{"formula": "β-Al0.25In0.25Ga1.5O3/β-Ga0.5Al1.5O3 heterojunction grown on β-Ga2O3(010)", "xc": "an ML model of a dielectric-dependent hybrid + SOC", "remark": "this method failed a lab check", "hole barrier from the first layer into the second [eV]": 0.1}
{"formula": "Sr0.5Pb0.5Zr0.75Ti0.25O3/NaSbO3 heterojunction grown on LaInO3(001)", "xc": "an ML model of a dielectric-dependent hybrid + SOC", "remark": "this method failed a lab check", "hole barrier from the first layer into the second [eV]": 1.2}